Neural-network predictions for known or invented materials (not calculations)

ML-r2SCAN with HSE06 band edges predicts that Na vacancy in Na2Si2O5 in Cmme (remark: further charges may be stable) has a transition level ε(+1/0) measured down from the CBM of 5.93 eV.